Formula	Symmetry	Case	Functional	Remark	Ionization potential (IP) [eV]
BaHfGe2O7 (001)	C2, monoclinic	from the bulk band edges	ML-HSE06 hybrid DFT	-	8.09
AgHfVO5	C2/c	(11-2) surface, from the bulk band edges	ML-HSE06 hybrid DFT	-	7.79
Mn2HfS4 (manganese hafnium sulfide)	P4_122, tetragonal	(110) surface plane, from the bulk band edges	ML-r2SCAN meta-GGA	-	5.56
GdY3Al4O12 (gadolinium yttrium aluminum oxide)	P1, triclinic	(010) surface plane, from the bulk band edges	ML-HSE06 hybrid DFT	-	6.91
Ca2CuF6 (calcium copper fluoride)	Cmce, orthorhombic	(311) surface plane, from the bulk band edges	ML-r2SCAN meta-GGA	-	7.26
Fr2LiPrF6 (francium lithium praseodymium fluoride)	Fm-3m, cubic	(210) surface plane, from the bulk band edges	ML-HSE06 hybrid DFT	4f levels left out	8.43
ordered Na0.125Li1.875O (331)	F-43m, cubic	from the bulk band edges	ML-r2SCAN meta-GGA	-	4.26
InS2	Pmmn	(001) surface, from the bulk band edges	ML-HSE06 hybrid DFT	-	6.58
KZnB3O6 (001)	P-1, triclinic	from the bulk band edges	ML-r2SCAN meta-GGA	-	5.86
La2MnSe4 (lanthanum manganese selenide)	Cmc2_1, orthorhombic	(100) surface plane, from the bulk band edges	ML-r2SCAN meta-GGA	-	5.10
InMn(PO4)2 (10-1)	P2_1/m, monoclinic	from the bulk band edges	ML-r2SCAN meta-GGA	-	7.65
La2WN4 (lanthanum tungsten nitride)	Pnma, orthorhombic	(100) surface plane, from the bulk band edges	ML-r2SCAN meta-GGA	-	3.96
PdGeSeO2	C2/m	(110) surface, from the bulk band edges	ML-HSE06 hybrid DFT	-	6.51
Tl2NiAsF6 (101)	P-1, triclinic	from the bulk band edges	ML-r²SCAN+U	-	5.33
NaCu6ScO8 (sodium copper scandium oxide)	Pm-3, cubic	(110) surface plane, from the bulk band edges	ML-r²SCAN+U	-	5.40
Sr4U2As4PtO22 (010)	P1, triclinic	from the bulk band edges	ML-r2SCAN meta-GGA	-	6.44